Estimated by a model fitted to DFT

HfO2 [Pca21], P on Hf's site next to interstitial Hf by surrogate HSE -> pairing energy (Fermi level in the middle of the gap, > 0 is attractive) 0.74 eV
IGZO (InGaZnO4) [P2/m], complex of an arsenic dopant on a gallium site and a tin dopant on an indium site, an ordered alloy by ML-estimated HSE -> pairing energy (neutral pair from neutral constituents, > 0 is attractive) -0.01 eV
sinoite (disilicon dinitride oxide), complex of a beryllium dopant on a silicon site and a vacant nitrogen site by ML-HSE -> pairing energy ((Be_Si–Va_N)^{•} from Be_Si^{×} + Va_N^{•}, > 0 is attractive) 3.17 eV
2H-tungsten disulphide, complex of an iron dopant on a tungsten site and the oxygen interstitial by estimated HSE -> pairing energy ((Fe_W–O_i)′′ from Fe_W′′ + O_i^{×}, > 0 is attractive) 0.09 eV